# Estimates from a network trained on simulations for real and hypothetical materials (not simulated directly)

Calculations on amorphous Te40Ge37Se23 with ML-r²SCAN+rVV10 (remark: a learned potential made the glass) yield a dens. of 5.04 g/cm3. Calculations on amorphous Si0.64B0.31Al0.05O0.4N0.94 with ML-r²SCAN+rVV10 (remark: a learned potential made the glass) yield a dens. of 2.67 g/cm3. With ML-r2SCAN, we obtain for amorphous Ni75W18Pd7 (remark: a learned potential made the glass) a dens. of 11.95 g/cm3. With ML-r2SCAN, we obtain for amorphous Nb56Si44 (remark: a learned potential made the glass) a dens. of 6.65 g/cm3. With ML-r²SCAN+rVV10, we obtain for amorphous C81Nb12Ta7 oxide (remark: a learned potential made the glass) a dens. of 3.51 g/cm3. With ML-r²SCAN+rVV10, we obtain for amorphous O39W37Te24 (remark: a learned potential made the glass) a dens. of 9.68 g/cm3. With ML-r²SCAN+rVV10, we obtain for amorphous Te78Se22 (remark: a learned potential made the glass) a dens. of 5.53 g/cm3. With ML-r²SCAN+rVV10, we obtain for amorphous Ag10Te90 (remark: a learned potential made the glass) a dens. of 6.19 g/cm3. With ML-r²SCAN+rVV10, we obtain for amorphous TiO2-BaO-Nb2O5-Ga2O3 (molar ratio 49.7:37.3:9:4) (remark: a learned potential made the glass) a dens. of 4.64 g/cm3. Calculations on amorphous Ge68B23P9 with ML-r2SCAN (remark: a learned potential made the glass) yield a dens. of 4.98 g/cm3. With ML-r²SCAN+rVV10, we obtain for amorphous Cu72Ge15La13 oxide (remark: a learned potential made the glass) a dens. of 5.61 g/cm3. Calculations on amorphous Fe77Ti13Si6B4 with ML-r2SCAN (remark: a learned potential made the glass) yield a dens. of 6.95 g/cm3. With ML-r²SCAN+rVV10, we obtain for amorphous Si68K23Y9 oxide (remark: a learned potential made the glass) a dens. of 2.53 g/cm3. Calculations on amorphous Ta62Zr18Al16Cu4 oxynitride with 20% N with ML-r²SCAN+rVV10 (remark: a learned potential made the glass) yield a dens. of 7.27 g/cm3. With ML-r²SCAN+rVV10, we obtain for amorphous Al2O3-Na2O-K2O (molar ratio 67:26:7) (remark: a learned potential made the glass) a dens. of 2.64 g/cm3. Calculations on amorphous Zr0.91B0.09O1.55N0.27 with ML-r²SCAN+rVV10 (remark: a learned potential made the glass) yield a dens. of 5.34 g/cm3. Calculations on amorphous Al0.68Hf0.26Si0.06O0.66N0.66 with ML-r²SCAN+rVV10 (remark: a learned potential made the glass) yield a dens. of 5.32 g/cm3. Calculations on amorphous Hf71Si19Y10 oxide with ML-r²SCAN+rVV10 (remark: a learned potential made the glass) yield a dens. of 7.72 g/cm3. With ML-r²SCAN+rVV10, we obtain for amorphous S40Te33Si27 (remark: a learned potential made the glass) a dens. of 3.22 g/cm3. Calculations on amorphous Ge0.92B0.08O0.3N1.11 with ML-r²SCAN+rVV10 (remark: a learned potential made the glass) yield a dens. of 4.61 g/cm3. With ML-r²SCAN+rVV10, we obtain for amorphous Se38As36Ga26 (remark: a learned potential made the glass) a dens. of 4.77 g/cm3. With ML-r²SCAN+rVV10, we obtain for amorphous Zn41Sn27In18Al14 oxide (remark: a learned potential made the glass) a dens. of 5.91 g/cm3. Calculations on amorphous SnO2-Ta2O5 (molar ratio 89.5:10.5) with ML-r²SCAN+rVV10 (remark: a learned potential made the glass) yield a dens. of 6.86 g/cm3. Calculations on amorphous As61Te39 with ML-r²SCAN+rVV10 (remark: a learned potential made the glass) yield a dens. of 5.24 g/cm3.